| formula | symmetry | case | theory | formation energy [eV] |
|---|---|---|---|---|
| AlGa5Ni6 | Cmmm, no. 65 | neutral nickel vacancy, Ni-rich growth conditions | ML-r2SCAN | 0.5 |
| NaCu2AsS4 | Cm | neutral Cu vacancy, Cu-rich | ML-r2SCAN+rVV10 | 0.5 |
| GaS8Ti2V2 | Imm2, no. 44 | neutral sulfur vacancy, S-rich growth conditions | ML-r2SCAN+rVV10 | 2.5 |
| Cu6PtZn2 | C2/m, no. 12 | neutral zinc vacancy, Zn-rich growth conditions | ML-r2SCAN | 1.5 |
| Ag2CdS3SiTe | Cm, no. 8 | neutral sulfur vacancy, S-rich growth conditions | ML-r2SCAN | 2.1 |
| O8SnZr3 | P1, no. 1 | neutral oxygen vacancy, O-rich growth conditions | ML-r2SCAN | 4.3 |
| MgTi4Pt4O16 | P1 | neutral Ti vacancy, Ti-rich | ML-r2SCAN | 9.3 |
| BaIn2Se4 | R3 | neutral Se vacancy, Se-rich | ML-r2SCAN+rVV10 | 2.0 |